# Estimates from a network trained on simulations for possibly hypothetical materials (not first-principles results)

ML-r²SCAN run on K3As2Te4 (P21/c) finished: bulk modulus K = 11.9 GPa
ML-r2SCAN+rVV10 run on K6OSe2 (P-3m1) finished: bulk modulus K = 21.3 GPa
ML-r²SCAN run on Ba5Cr2Si3N11 (P-1) finished: bulk modulus K = 99 GPa
ML-r²SCAN run on AgZnSb (Aem2) finished: bulk modulus K = 63 GPa
ML-r²SCAN run on ScGaO2 (Cmcm) finished: bulk modulus K = 111 GPa
ML-r²SCAN run on BaWN3 (Ama2) finished: bulk modulus K = 97 GPa
ML-r²SCAN run on ZrNbPo (F-43m) finished: bulk modulus K = 109 GPa
ML-r²SCAN run on Sc6P2TeSe3 (C2/m) finished: bulk modulus K = 85 GPa
ML-r²SCAN run on Dy10AlSi4BO26 (P1) finished: bulk modulus K = 147 GPa
ML-r2SCAN+rVV10 run on SrLu2TiS6 (I212121) finished: bulk modulus K = 59 GPa
ML-r²SCAN run on Ca6Ag5Si (Pm) finished: bulk modulus K = 40.5 GPa
ML-r²SCAN run on Nb5Ga (C2/m) finished: bulk modulus K = 171 GPa
ML-r²SCAN run on Co2VN3 (Imm2) finished: bulk modulus K = 166 GPa
ML-r²SCAN run on Ti3W2Rh (P4/mmm) finished: bulk modulus K = 203 GPa
ML-r²SCAN run on Zr3O (P63/mcm) finished: bulk modulus K = 137 GPa
ML-r²SCAN run on PrPt2B2C (I4/mmm) finished: bulk modulus K = 208 GPa
ML-r²SCAN run on MnTe2Zn3 (I4/mmm) finished: bulk modulus K = 49.5 GPa
ML-r²SCAN run on Ba3Li3Cu3Ni13 (Cmmm) finished: bulk modulus K = 77 GPa
ML-r²SCAN run on Mg8Ag2Ga (Imm2) finished: bulk modulus K = 50.5 GPa
ML-r2SCAN+rVV10 run on K3AlTe3 (P21/m) finished: bulk modulus K = 15.0 GPa
ML-r2SCAN+U run on AgCrP4O12 (C2/c) finished: bulk modulus K = 53 GPa
ML-r²SCAN run on Na9Cu7Ga12O36 (Amm2) finished: bulk modulus K = 80 GPa
ML-r²SCAN run on LiAlC (C2/c) finished: bulk modulus K = 117 GPa
ML-r²SCAN run on Hf4ReZn3 (Pmmm) finished: bulk modulus K = 142 GPa